Values estimated by a neural network for known or invented materials.

We ran ML-r²SCAN+rVV10 with HSE06 band edges on the orthorhombic Ca3GeO(121)/tetragonal AlInAs2(100) [zincblende (110)] heterointerface and found that its Ev(Ca3GeO) - Ev(AlInAs2) is 1.02 eV.
We ran ML-r²SCAN+rVV10 with HSE06 band edges on the rock-salt KI(100)/orthorhombic BaI2(100) heterointerface and found that its Ev(KI) - Ev(BaI2) is 0.06 eV.
We ran ML-r²SCAN+rVV10 with HSE06 band edges on P2/c NiWO4(010) on Immm RbO(011), fit 3 and found that its Ev(NiWO4) - Ev(RbO) is -2.72 eV.
When the rock-salt NdN(100)/trigonal B2O3(01-11) heterointerface is calculated with ML-r²SCAN+rVV10 with HSE06 band edges (remark: 4f levels left out), the Ev(NdN) - Ev(B2O3) is 4.49 eV.
We ran ML-r²SCAN+rVV10 with HSE06 band edges on the trigonal ZrS2(0001)/fluorite CaF2(111) heterointerface and found that its Ev(ZrS2) - Ev(CaF2) is 2.70 eV.
We ran ML-r²SCAN+rVV10 with HSE06 band edges on P63mc AlN(11-20) on F-43m GaP(111)A, fit 2 and found that its Ev(AlN) - Ev(GaP) is -1.95 eV.
We ran ML-r²SCAN+rVV10 with HSE06 band edges on the orthorhombic Cd2GeAs4(001)/palmierite-type Ba3P2O8(01-15) heterointerface and found that its Ev(Cd2GeAs4) - Ev(Ba3P2O8) is 3.24 eV.
We ran ML-r²SCAN+rVV10 with HSE06 band edges on Fm-3m NiO(100) on R-3c Al2O3(0001) and found that its Ev(NiO) - Ev(Al2O3) is 1.17 eV.
When the cubic BeSe(110)/orthorhombic Au2O3(110) heterointerface is calculated with ML-r²SCAN+rVV10 with HSE06 band edges, the Ev(BeSe) - Ev(Au2O3) is 0.45 eV.
We ran ML-r²SCAN+rVV10 with HSE06 band edges on the orthorhombic Al4CO4(010)/trigonal SrZn2As2(10-11) heterointerface and found that its Ev(Al4CO4) - Ev(SrZn2As2) is -3.74 eV.
When the trigonal BaMg2As2(0001)/monoclinic As2Se3(010) heterointerface is calculated with ML-r²SCAN+rVV10 with HSE06 band edges, the Ev(BaMg2As2) - Ev(As2Se3) is 0.91 eV.
We ran ML-r²SCAN+rVV10 with HSE06 band edges on P4/nmm PrSF(001) on P31c Si3N4(10-10) (remark: 4f levels left out) and found that its Ev(PrSF) - Ev(Si3N4) is -0.46 eV.